Rh(001) on LaPO4(010) (monazite structure) by ML-r2SCAN+rVV10 → spacing 1.93 Å
W(110) on V2O5(001) (shcherbinaite structure) by ML-r2SCAN+rVV10 → spacing 1.25 Å
corundum-type In₂O₃ (0001) covered by Na (110) by ML-r2SCAN+rVV10 → spacing 1.46 Å
SnO (001) covered by CuZn (110) by ML-r2SCAN+rVV10 → spacing 2.47 Å
CaO (001) covered by Sr (001) by ML-r2SCAN+rVV10 → spacing 2.91 Å
BaF₂ (111) covered by Au (001) by ML-r2SCAN+rVV10 → spacing 2.60 Å
Zr-terminated CaZrO₃ (010) covered by TiAl (101) by ML-r2SCAN+rVV10 → spacing 1.47 Å
MoC (10−10) covered by CuAu (101) by ML-r2SCAN+rVV10 → spacing 1.85 Å
V₂C (110) covered by Ni (111) by ML-r2SCAN+rVV10 → spacing 1.59 Å
HfSi₂ (101) covered by Cu (001) by ML-r2SCAN+rVV10 → spacing 1.54 Å
Al-terminated Ti₂AlC (0001) covered by Mo (110) by ML-r2SCAN+rVV10 → spacing 2.18 Å
Li(110) on Al-ended Ti3AlC2(0001) (312 MAX structure) by ML-r2SCAN+rVV10 → spacing 2.19 Å
Li₃PO₄ (010) covered by NiAl (110) by ML-r2SCAN+rVV10 → spacing 2.40 Å
Ta(110) on MoO2(010) (tugarinovite structure) by ML-r2SCAN+rVV10 → spacing 1.16 Å
PbWO₄ (101) covered by TiAl (101) by ML-r2SCAN+rVV10 → spacing 1.71 Å
Sn(100) on PtSi(011) (MnP structure) by ML-r2SCAN+rVV10 → spacing 2.05 Å
Sb(0001) on MgO(110) (rock salt structure) by ML-r2SCAN+rVV10 → spacing 2.60 Å
Si-terminated CoSi (111) covered by RuAl (110) by ML-r2SCAN+rVV10 → spacing 1.54 Å
MgO (001) covered by Ga (010) by ML-r2SCAN+rVV10 → spacing 3.26 Å
SrF₂ (110) covered by Na (110) by ML-r2SCAN+rVV10 → spacing 2.42 Å
Sc₂Si₂O₇ (110) covered by Tl (0001) by ML-r2SCAN+rVV10 → spacing 2.70 Å
BaF₂ (111) covered by Mo (110) by ML-r2SCAN+rVV10 → spacing 2.21 Å
V-terminated V₃Si (001) covered by Sb (0001) by ML-r2SCAN+rVV10 → spacing 1.69 Å
CeO₂ (110) covered by AgMg (110) by ML-r2SCAN+rVV10 → spacing 1.85 Å